ML-r2SCAN+rVV10 shifted to the HSE06 gap predicts that Li2PuBr6 (P-31m) has a photon energy at which the direct absorption coefficient reaches 10 μm⁻¹ of 2.80 eV.
ML-r2SCAN shifted to the HSE06 gap gives C6H3N3O9 (C2/c) a photon energy at which the direct absorption coefficient reaches 10 μm⁻¹ of 3.80 eV.
ML-r2SCAN+U shifted to the HSE06 gap gives V3W(AsN4)6 (P1, triclinic) a photon energy at which the direct absorption coefficient reaches 10 μm⁻¹ of 2.28 eV.
ML-r2SCAN+rVV10 shifted to the HSE06 gap predicts that Ba6SbP3 (P2_1/m, monoclinic) has a photon energy at which the direct absorption coefficient reaches 10 μm⁻¹ of 1.92 eV.
ML-r2SCAN shifted to the HSE06 gap gives Li3Mo3Cl2O9F (R-3m) a photon energy at which the direct absorption coefficient reaches 10 μm⁻¹ of 4.46 eV.
ML-r2SCAN+rVV10 shifted to the HSE06 gap gives KAuBrCl2 (C2/m) a photon energy at which the direct absorption coefficient reaches 10 μm⁻¹ of 1.37 eV.
ML-r2SCAN+rVV10 shifted to the HSE06 gap gives C12H30As4O4 (P6_3, hexagonal) a photon energy at which the direct absorption coefficient reaches 10 μm⁻¹ of 5.91 eV.
ML-r2SCAN shifted to the HSE06 gap predicts that Li2PtH3 (C2/c) has a photon energy at which the direct absorption coefficient reaches 10 μm⁻¹ of 1.74 eV.
ML-r2SCAN shifted to the HSE06 gap gives Sc2Fe4O9 (I-42d, tetragonal) a photon energy at which the direct absorption coefficient reaches 10 μm⁻¹ of 3.85 eV.
ML-r2SCAN shifted to the HSE06 gap gives Y2In4O9 (P-3c1, trigonal) a photon energy at which the direct absorption coefficient reaches 10 μm⁻¹ of 4.91 eV.
ML-r2SCAN shifted to the HSE06 gap predicts that Li3Al2Sb2PO12 (P2_1, monoclinic) has a photon energy at which the direct absorption coefficient reaches 10 μm⁻¹ of 6.34 eV.
ML-r2SCAN+rVV10 shifted to the HSE06 gap predicts that AgICl6 (C2/m) has a photon energy at which the direct absorption coefficient reaches 10 μm⁻¹ of 2.81 eV.
ML-r2SCAN shifted to the HSE06 gap predicts that KP3O8 (P-3) has a photon energy at which the direct absorption coefficient reaches 10 μm⁻¹ of 8.99 eV.
ML-r2SCAN+rVV10 shifted to the HSE06 gap predicts that RbNa2SnHgCl7 (P63/mmc) has a photon energy at which the direct absorption coefficient reaches 10 μm⁻¹ of 3.55 eV.
ML-r2SCAN shifted to the HSE06 gap gives RaSnSi2O6 (Cmcm) a photon energy at which the direct absorption coefficient reaches 10 μm⁻¹ of 5.31 eV.
ML-r2SCAN shifted to the HSE06 gap predicts that KLaNb4O12 (Amm2, orthorhombic) has a photon energy at which the direct absorption coefficient reaches 10 μm⁻¹ of 4.38 eV.
ML-r2SCAN shifted to the HSE06 gap predicts that ZnScO(BO3) (Pmc21) has a photon energy at which the direct absorption coefficient reaches 10 μm⁻¹ of 6.41 eV.
ML-r2SCAN+rVV10 shifted to the HSE06 gap gives Cs3K3Sn5Br6F10 (P-3m1, trigonal) a photon energy at which the direct absorption coefficient reaches 10 μm⁻¹ of 3.52 eV.
ML-r2SCAN+rVV10 shifted to the HSE06 gap predicts that In2MoO4(AtO3)2 (P2_1/c, monoclinic) has a photon energy at which the direct absorption coefficient reaches 10 μm⁻¹ of 3.73 eV.
ML-r2SCAN shifted to the HSE06 gap predicts that Ra2ZnO3 (C2/c, monoclinic) has a photon energy at which the direct absorption coefficient reaches 10 μm⁻¹ of 4.86 eV.
ML-r2SCAN shifted to the HSE06 gap gives GdMn2O4 (C2/c, monoclinic) a photon energy at which the direct absorption coefficient reaches 10 μm⁻¹ of 2.46 eV.
ML-r2SCAN shifted to the HSE06 gap gives PuCoH4 (Cmcm, orthorhombic) a photon energy at which the direct absorption coefficient reaches 10 μm⁻¹ of 1.60 eV.
ML-r2SCAN+rVV10 shifted to the HSE06 gap predicts that RbTb2Ag3Te5 (Cmcm) has a photon energy at which the direct absorption coefficient reaches 10 μm⁻¹ of 2.52 eV.
ML-r2SCAN shifted to the HSE06 gap predicts that Ho2Mg3Al4Si9O30 (P-1, triclinic) has a photon energy at which the direct absorption coefficient reaches 10 μm⁻¹ of 8.31 eV.
ML-r2SCAN+rVV10 shifted to the HSE06 gap gives K2Na2P2S6 (C2/m, monoclinic) a photon energy at which the direct absorption coefficient reaches 10 μm⁻¹ of 4.73 eV.
ML-r2SCAN shifted to the HSE06 gap gives Na3CaCr2GaS7 (R3, rhombohedral) a photon energy at which the direct absorption coefficient reaches 10 μm⁻¹ of 3.03 eV.
ML-r2SCAN shifted to the HSE06 gap gives Zn2NiTi3O9 (P-3, trigonal) a photon energy at which the direct absorption coefficient reaches 10 μm⁻¹ of 4.64 eV.
ML-r2SCAN+rVV10 shifted to the HSE06 gap predicts that C6H14N8O4S2 (C2/c) has a photon energy at which the direct absorption coefficient reaches 10 μm⁻¹ of 4.47 eV.
ML-r2SCAN+rVV10 shifted to the HSE06 gap predicts that AlSb3Te6 (Cm, monoclinic) has a photon energy at which the direct absorption coefficient reaches 10 μm⁻¹ of 1.24 eV.
ML-r2SCAN shifted to the HSE06 gap gives MgVAsO6 (P3m1) a photon energy at which the direct absorption coefficient reaches 10 μm⁻¹ of 3.55 eV.
ML-r2SCAN+rVV10 shifted to the HSE06 gap predicts that Tl2GeCl6 (Fm-3m, cubic) has a photon energy at which the direct absorption coefficient reaches 10 μm⁻¹ of 4.35 eV.
ML-r2SCAN shifted to the HSE06 gap gives LaCeMn2Sb2O2 (P4mm) a photon energy at which the direct absorption coefficient reaches 10 μm⁻¹ of 2.45 eV.